Approximate values from a learned model for real and hypothetical materials (not calculations):

ML-r2SCAN+rVV10 run on As4 Ni6 Y1 in No. 187 finished: formation energy = -0.5 eV/atom
ML-r2SCAN+rVV10 with HSE06 band edges run on interface between Rh (001) and Ta2O5 (110) finished: electron barrier = 2.0 eV
ML-r2SCAN with HSE06 band edges run on interface between PdGe and AlN (000-1) (remark: this method failed a lab check) finished: electron barrier = 3.0 eV
ML-r2SCAN run on Al8 Co1 Zr2 in No. 123 finished: bulk modulus = 116 GPa
ML-r2SCAN run on Na3Ce2YS6 in C2/m finished: electronic permittivity by r2SCAN = 4.7
ML-r2SCAN+rVV10 run on At2 Au2 Br15 Rb4 in No. 139 finished: predicted band gap = 0.3 eV
ML-r2SCAN+rVV10 run on Li1 O4 P1 Tl2 in No. 31 finished: electron effective mass = 0.5 m_e
ML-HSE06+SOC run on In0.125Al0.75Ga0.125N/In0.1875Al0.5Ga0.3125N on GaN(0001) (remark: this method failed a lab check) finished: hole barrier from the first layer into the second = -0.3 eV
ML-r2SCAN+rVV10 with HSE06 band edges run on Fm-3m Al(111) on R-3m NaYS2(0001), fit 2 (remark: this method failed a lab check) finished: electron barrier = 2.3 eV
ML-r2SCAN run on interface between Ni2In3 and Ga2AsP (001) finished: interface energy = 0.9 J/m²
ML-HSE06 run on K2InNp3O12 in C2/m finished: predicted band gap = 2.7 eV
an ML model of a learned potential run on amorphous Sb62Mg38 oxynitride with 18% N finished: density = 4.6 g/cm³
ML-r2SCAN+rVV10 run on C4H4BaO6 in P21/c finished: predicted band gap = 5.1 eV
ML-r2SCAN+rVV10 run on Ni1 P10 in No. 2, Ni_P + P_Ni antisite pair, charge: 0 finished: energy to exchange two nearby atoms = 2.5 eV
ML-r2SCAN run on Y on AlSb(001) finished: interface energy = -1.9 J/m²
ML-r2SCAN+rVV10 run on La2 Rh1 Te1 in No. 166 finished: plasma frequency = 3.4 eV